ML estimates for possibly hypothetical materials (not simulated directly)

Compound & Space group & Method & Hole Frohlich coupling \\
\hline
Tl$_{2}$HfO$_{3}$ & Cmc2$_{1}$ & ML-DFT (r2SCAN) & 3.2 \\
TlCuZrSe$_{2}$S & Cmcm & ML-r2SCAN+rVV10 and r2SCAN & 1.49 \\
LiNdHfO$_{4}$ & Pbcn & ML-DFT (r2SCAN) & 4.9 \\
Ni$_{3}$HfO$_{5}$ & I$\bar{4}$m2 & ML-DFT (r2SCAN) & 2.67 \\